Calculated results with some random noise added

When the nearest-neighbour pair of the N_i defect and substitutional Ge on the Si site in diamond cubic Si is calculated with approximate HSE06, the ε(+1/0) above the valence band maximum is 0.68 eV.
When boron on the germanium site next to interstitial hydrogen in diamond-cubic Ge in Fd-3m is calculated with approximate HSE06, the Fermi-level-dependent binding energy at mid-gap is 0.64 eV.